At the ML-DFT (r2SCAN) level, the (110) surface of K3AsSeS3 (space group Cmc21) shows an ionization energy of 4.89 eV. According to ML-DFT (r2SCAN), a pair of Ni_Co and Co_Ni antisite defects in CoNi14V (space group Amm2, No. 38) (charge: 0) has a formation energy of a pair of neighbouring anti-site defects of -0.27 eV. At the ML-r2SCAN with HSE06's shift level, glassy Ge4Te44Se3S49 (at.%) (remark: a learned potential made the glass; this method failed a lab check) shows a predicted Tauc bandgap Eg of 0.82 eV. According to ML-RPBE, the (100) surface of Ti7Al3V2Rh11 (space group C2/m) has an E_ads of CO (RPBE) of -1.63 eV. At the ML-r2SCAN+rVV10 level, Cs6GaSb3 (space group P2_1/m, No. 11) shows an effective mass of electrons of 0.53 m0. According to ML-hybrid DFT (HSE06), MgO6Pa2 (space group C2/c, No. 15) has a predicted band gap of 4.82 eV. According to ML-DFT (r2SCAN), a neutral Be vacancy in MgBe7O8 (space group P3m1) (Be-rich) has a ΔEf of 8.30 eV. At the ML-r2SCAN+rVV10 with HSE06 band edges level, NaH (100) on Ba2NF (0001) shows a hole barrier from NaH into Ba2NF of -1.91 eV. According to ML-DFT (r2SCAN), the Ni host with Zn solute at T = 600 K has a Gibbs energy of GB segregation of -0.17 eV. At the ML-HSE06+SOC level, the Hg0.25Cd0.6875Mg0.0625Te/CdSe1−xTex (x = 0.625) heterojunction, pseudomorphic on CdTe(001) (remark: this method failed a lab check) shows a hole barrier from Hg0.25Cd0.6875Mg0.0625Te into CdSe0.375Te0.625 of 0.19 eV. According to ML-r2SCAN with hybrid band edges, amorphous Si0.8Ca0.2O1.8 on GaN (remark: a learned potential made the glass; this method failed a lab check) has a conduction band offset (Si0.8Ca0.2O1.8 relative to GaN) of 3.57 eV. At the ML-r2SCAN+rVV10 level, In15RuSb16(001) surface (space group I-4m2, No. 119) shows a surface energy per unit area of 0.67 J m-2.